At the ML-r2SCAN meta-GGA level, Ag2HgGeS4 (P63) shows an integrated IR intensity (strongest peak) of 617 km/mol.
According to ML-r2SCAN+rVV10 and r2SCAN, Ag2ZnI4 (silver tetraiodozincate) (Fd-3m, no. 227) has an integrated IR intensity (strongest peak) of 280 km/mol.
At the ML-r2SCAN meta-GGA level, BiP (bismuth phosphide) (P63mc, no. 186) shows an integrated IR intensity (strongest peak) of 475 km/mol.
According to ML-r2SCAN+U and HSE06, AlCuF6 (R-3, no. 148) has an integrated IR intensity (strongest peak) of 1173 km/mol.
At the ML-r2SCAN and HSE06 level, Cu2SrAs2O8 (P21, no. 4) shows an integrated IR intensity (strongest peak) of 852 km/mol.
According to ML-r2SCAN meta-GGA, Dy2NaRbO4 (P63/mmc, no. 194) has an integrated IR intensity (strongest peak) of 2619 km/mol.
According to ML-r2SCAN meta-GGA, ZrCuKF7 (Cmcm, no. 63) has an integrated IR intensity (strongest peak) of 565 km/mol.
According to ML-r2SCAN+rVV10 and r2SCAN, Sr2BaTe3 (P-3m1, no. 164) has an integrated IR intensity (strongest peak) of 465 km/mol.
According to ML-r2SCAN meta-GGA, GaAsS3 (Cmc21, no. 36) has an integrated IR intensity (strongest peak) of 806 km/mol.
At the ML-r2SCAN+U+rVV10 and HSE06 level, NiBr2 (nickel bromide) (R-3m, no. 166) shows an integrated IR intensity (strongest peak) of 218 km/mol.
At the ML-r2SCAN+rVV10 and HSE06 level, TlGaAl2Cl8 (P-3m1) shows an integrated IR intensity (strongest peak) of 1088 km/mol.
According to ML-r2SCAN+U and HSE06, FeLi2F4 (P42/mnm, no. 136) has an integrated IR intensity (strongest peak) of 484 km/mol.
At the ML-r2SCAN meta-GGA level, CdB4P4S (R3m) shows an integrated IR intensity (strongest peak) of 1155 km/mol.
According to ML-r2SCAN+U and HSE06, Ca4Y8Sr5O21 (I4/m, no. 87) has an integrated IR intensity (strongest peak) of 5762 km/mol.
According to ML-r2SCAN+rVV10 and r2SCAN, ThTe5 (Cm, no. 8) has an integrated IR intensity (strongest peak) of 334 km/mol.
At the ML-r2SCAN+rVV10 and r2SCAN level, LaSeF (lanthanum fluoride selenide) (Pnma, no. 62) shows an integrated IR intensity (strongest peak) of 312 km/mol.
According to ML-r2SCAN+rVV10 and r2SCAN, Ga2As5 (C2/m, no. 12) has an integrated IR intensity (strongest peak) of 180 km/mol.
At the ML-r2SCAN+U and PBEsol+U level, FeNb2TiMg2Sb3O18 (P-31c, no. 163) shows an integrated IR intensity (strongest peak) of 6073 km/mol.
At the ML-r2SCAN meta-GGA level, Ti2MgO4 (P1, no. 1) shows an integrated IR intensity (strongest peak) of 882 km/mol.
According to ML-r2SCAN meta-GGA, CuLa3GeS7 (P63, no. 173) has an integrated IR intensity (strongest peak) of 1314 km/mol.
At the ML-r2SCAN meta-GGA level, Li6PS5Na (Cc, no. 9) shows an integrated IR intensity (strongest peak) of 568 km/mol.
At the ML-r2SCAN meta-GGA level, Be6SiO8 (Cmc21, no. 36) shows an integrated IR intensity (strongest peak) of 1860 km/mol.
At the ML-r2SCAN meta-GGA level, SrBVO5 (P3121) shows an integrated IR intensity (strongest peak) of 2289 km/mol.
At the ML-r2SCAN+U and HSE06 level, WGaBa2O6 (I4/mmm, no. 139) shows an integrated IR intensity (strongest peak) of 3397 km/mol.